Rough figures, taken from calculations and perturbed at random.

Result for diffusion of Al-site Zr via Al vacancies in Al (Fm-3m, cubic, fcc), approximate r²SCAN level, solute-vacancy binding energy (positive when binding is favorable): 0.09 eV.
In this work, the E_seg per defect for a (10-12) grain boundary in Ru with C in hole 3 at the approximate r²SCAN (Ansatz, on a learned potential's structure, mesh ang: 32) level is about 0.03 eV.
Applied to Li on Al's site next to Li on Al's site in wurtzite AlN (P63mc) (remark: the host may rearrange around Li_Al–Li_Al(0); Li_Al–Li_Al can rearrange into a lower defect), approximate HSE gives the binding energy of the complex (energy cost of separating the pair) for neutral defects as about 1.0 eV.
In the case of the tetragonal Ba₄As₂O(001)/orthorhombic Sr₂GeSe₄(010) heterojunction, the VBO (Ba₄As₂O − Sr₂GeSe₄) from approximate r²SCAN+rVV10 with HSE06 band edges is about 2.41 eV.
